Surrogate-model predictions

monoclinic HfO2 (P21/c), In on Hf's site next to La on Hf's site | estimated HSE06 hybrid DFT | binding energy (positive if they attract) (Fermi level at mid-gap): -0.06 eV